Estimated by a model fitted to DFT

| Crystal | Method | Remark | Work of separation [J m-2] |
|---|---|---|---|
| R-3m Bi(01-12) deposited on Pnma NiSi(011) | ML-estimated r²SCAN+rVV10 | - | 1.3 |
| P-4m2 CdZnTe2(001) [zincblende (100)] deposited on I4/mmm K2HgO2(001) | ML-estimated r²SCAN+rVV10 | - | 0.3 |
| Fm-3m Ni(110) deposited on P6_222 NbGe2(0001) | ML-estimated r²SCAN+rVV10 | - | 4.2 |
| Fm-3m Ir2P(100) deposited on Pm-3m KMgH3(100) | ML-estimated r²SCAN+rVV10 | this method failed a lab check: work of separation | 1.3 |